Within ML-r2SCAN+rVV10 with HSE06 band edges, the HfO2(010) (Pbca)/trigonal SrMg2Bi2(0001) interface is found to have a valence band step from SrMg2Bi2 to HfO2 of -4.99 eV.

The (11-2) surface of NbTiCl6 (Cm) (from the bulk band edges) was studied in ML-HSE06, where its ionization potential (IP) equals 6.15 eV.